Rough figures, taken from calculations and perturbed at random

With approximate DFT-HSE06, we obtain for Hf-site Sc next to O-site F (Sc_{Hf}–F_{O}) in ferroelectric orthorhombic HfO2 an E_bind ((F_{O}–Sc_{Hf})⁰ formed from F_{O}⁺ + Sc_{Hf}⁻, positive if bound) of 0.69 eV.